GaSiSe₃ (space group P2₁/m, #11)
functional: ML-r2SCAN
r2SCAN high-frequency relative permittivity: 7.34

orthorhombic bismuth chromite
functional: ML-r²SCAN+U and HSE06
clamped-ion dielectric permittivity ε(∞): 6.56

Tl₂HgSiTe₄ (space group I-42m, #121)
functional: ML-r²SCAN and r²SCAN+rVV10
clamped-ion dielectric permittivity ε(∞): 11.9

Zn₂SiGeSb₂P₂ (space group Cc, #9)
functional: ML-r2SCAN
clamped-ion dielectric permittivity ε(∞): 13.1

CsYBeSe₃ (space group Cmcm, #63)
functional: ML-r²SCAN and r²SCAN+rVV10
clamped-ion dielectric permittivity ε(∞): 4.82

zinc tin diphosphide (space group I-42d, #122)
functional: ML-r2SCAN
clamped-ion dielectric permittivity ε(∞): 10.5

Ba3Ge2Se2 (space group P2/c)
functional: ML-r2SCAN
r2SCAN high-frequency relative permittivity: 7.16

K₂U₂MoO₁₀ (space group P2₁/c, #14)
functional: ML-r2SCAN
r2SCAN high-frequency relative permittivity: 3.61

Sr₃CaSe₂S₂ (space group P222₁, #17)
functional: ML-HSE06
clamped-ion dielectric permittivity ε(∞): 4.56

cadmium pyrotantalate (space group C2/m, #12)
functional: ML-r2SCAN
clamped-ion dielectric permittivity ε(∞): 3.77

Na₃ReO₅ (space group P3₁21, #152)
functional: ML-r2SCAN
clamped-ion dielectric permittivity ε(∞): 3.00

AsC₄O₄F₆ (space group P-1, #2)
functional: ML-HSE06
clamped-ion dielectric permittivity ε(∞): 2.20

YNbCo₂Sb₂ (space group P-4m2, #115)
functional: ML-r2SCAN
r2SCAN high-frequency relative permittivity: 18.8

NaGaSn₄O₉ (space group Pmm2, #25)
functional: ML-r2SCAN
r2SCAN high-frequency relative permittivity: 4.34

MgSrCuTi3O9 (space group P3)
functional: ML-HSE06
clamped-ion dielectric permittivity ε(∞): 4.41

cubic CsMgPO₄·6H₂O
functional: ML-r²SCANh
clamped-ion dielectric permittivity ε(∞): 2.18